Estimated by a model fitted to DFT

- P63mc MgTe(11-20) on R-3c PrAlO3(01-12): ML-predicted r²SCAN+rVV10 work of separation 1.25 J/m²
- Pm-3m LuPd(110) on Pa-3 CuS2(110): ML-predicted r²SCAN+rVV10 work of separation 3.75 J/m²
- Pd(001)/Mo-terminated Mo₂B(001) stack: ML-predicted r²SCAN+rVV10 (remark: this method has passed no lab check, and failed one on pairs that react) work of separation 5.33 J/m²
- Nb₄AlC₃(0001) on TaIr₃(100): ML-predicted r²SCAN+rVV10 work of separation 6.23 J/m²